A machine-learned model estimated all of the following values to approximate the stated functional; they are not calculations or measurements. Some random noise has been added.

What does ML-predicted HSE06 give for the interstitial binding energy (relative to the existing neutral cluster and a distant neutral interstitial, positive if bound) of the Ru_i defect added to a vacancy with three Se on neighbouring lattice sites in diamond cubic Si? about 1.38 eV.
As for a complex of a substitutional sodium dopant and a substitutional aluminum dopant (NaGe–AlGe) in diamond-cubic Ge, the E_bind for neutral defects (isolated defects minus complex) with ML-predicted HSE06 comes out at 0.9 eV.
This section concerns the Al2V cluster in diamond cubic elemental silicon with a single oxygen interstitial attached, whose sequential binding energy (energy with which the preformed neutral cluster holds one further neutral interstitial) in ML-predicted HSE06 is about 2.80 eV.
For the complex binding energy (positive = bound) for neutral pair from neutral constituents for Ag on Ge's site next to O on Ge's site in diamond-cubic Ge (Fd-3m), the ML-predicted HSE06 value is 1.8 eV.
Within ML-predicted HSE06, the binding energy (positive if they attract) (between neutral defects) for B on Si's site next to Cd on Ge's site in zinc-blende SiGe (F-43m, an ordered alloy) comes to 0.3 eV.
Next is Mg on Si's site next to interstitial B in zinc-blende SiGe (F-43m, an ordered alloy), where ML-predicted HSE06 puts the binding energy (positive if they attract) (between neutral defects) at 1.9 eV.
In this work, the total cluster binding energy for a vacancy whose nearest neighbours include two Sn and two As in α-germanium (remark: all defects neutral) at the ML-predicted HSE06 level is about 4.2 eV.
For the total complex binding energy (summed formation energies of the neutral constituents minus that of the neutral cluster) of the AsSbV cluster in diamond cubic Si, ML-predicted HSE06 yields 3.31 eV.
The E_bind for neutral defects (positive if bound) that ML-predicted HSE06 assigns to a substitutional Sc atom complexed with Cl in an interstitial position in diamond cubic Si is 2.5 eV.
For the binding energy E_b (> 0 is attractive) for neutral pair from neutral constituents for the Pd_i-Au_i complex in zincblende Si0.5Ge0.5 (No. 216, an ordered alloy), the ML-predicted HSE06 value is 0.81 eV.
Result for a vacant site bordered by two Al in substitutional positions in diamond cubic silicon after capturing an interstitial carbon atom, ML-predicted HSE06 level, interstitial binding energy (relative to the existing neutral cluster and a distant neutral interstitial, positive if bound): 5.6 eV.
Estimated binding energy (positive if they attract) (between neutral defects) for Cu on Si's site next to interstitial Cl in diamond cubic Si (Fd-3m) (ML-predicted HSE06): about 1.4 eV.
Applied to the BiIn2V cluster in diamond-cubic Ge (Fd-3m), ML-predicted HSE06 gives the cluster binding energy (isolated neutral vacancy and dopants minus the neutral cluster) as 3.6 eV.
When Te_Ge–La_Ge in diamond-cubic germanium is treated with ML-predicted HSE06, the binding energy (positive if they attract) (between neutral defects) is about 2.4 eV.
The ML-predicted HSE06 result for the attachment energy (one extra neutral interstitial joining a neutral cluster, positive if bound) of an interstitial sodium atom held at a dopant-vacancy complex of composition Te2V in diamond cubic elemental silicon (Fd-3m, cubic) is about 1.6 eV.
The ML-predicted HSE06 functional places the binding energy of the complex (energy released on pairing) for neutral defects for interstitial Cu neighboring a Fe-on-Ge substitution (Cu_i–Fe_Ge) in zinc-blende SiGe (F-43m, chemically ordered alloy) at 1.64 eV.
Question: For the arsenic-tellurium pair (As_Si–Te_Si) in diamond cubic elemental silicon, what is the binding energy (positive if they attract) (between neutral defects) in ML-predicted HSE06? Answer: 0.7 eV.
